| compound | space group | theory | formation energy per atom [eV per atom] |
|---|---|---|---|
| Tc3NBi | #63 | ML-r2SCAN+rVV10 | 0.01 |
| RbZr2O2N | #194 | ML-HSE06 | -2.24 |
| Co7BeSi3 | #160 | ML-r2SCAN | -0.31 |
| Rb3Ca2CdF9 | #187 | ML-r2SCAN | -3.38 |